Within ML-r²SCAN, CoSnAs (Pmn21) is found to have a formation energy from the elements of -0.07 eV per atom.

RaLu2O4 (Cmcm) was studied in ML-PBE0, where its high-frequency dielectric constant equals 3.86.

C15H18N4O3 (P21) was studied in ML-r2SCAN+rVV10, where its formation energy from the elements equals -0.16 eV per atom.

Ca and In on each other's sites in Ca6Cu22In (Fm-3m) (charge: 0) was studied in ML-r²SCAN, where its total energy change on exchanging the positions of two nearby atoms equals 0.88 eV.

ML SnSe2 in contact with Ru(11-20) was studied in ML-r2SCAN+rVV10 with HSE06 band edges (remark: this method failed a lab check), where its n-type SBH equals 0.32 eV.

SrRa5Mo2O12 (R3) was studied in ML-HSE, where its εs equals 28.1.

The (113) surface of ThHg2V (P4/mmm) was studied in ML-r²SCAN, where its vacuum work function equals 3.64 eV.

Within ML-r2SCAN+rVV10, Zn3Te2S (P3m1) is found to have an average linear thermal expansivity at T = 300 K of 8.2 ppm/°C.

Within ML-r²SCAN, MoTi in contact with a-Al2O3 (remark: a learned potential made the glass; this method failed a lab check) is found to have an effective work function (EWF) of 3.83 eV.

A chromium-on-germanium substitution in Ag2CdGeSe4 (I-42m) was studied in ML-r2SCAN+rVV10 with HSE06 band edges (remark: further charges may be stable), where its acceptor ionization energy (0/-) equals 0.81 eV.

Within ML-r²SCAN, the neutral oxygen vacancy in La3InO6 (P21/c) (O-rich growth conditions) is found to have a formation energy E_f of 5.07 eV.

Ta3Ga (Fm-3m) was studied in ML-r²SCAN, where its formation energy from the elements equals -0.04 eV per atom.